Predictions of a model fitted to DFT for possibly hypothetical materials (not calculations).

When a-Y₀.₆₆B₀.₂₁Zr₀.₁₃Ox is calculated with ML-r2SCAN with HSE06's shift (remark: a learned potential made the glass; this method failed a lab check), the predicted Tauc gap energy E_T is 5.5 eV.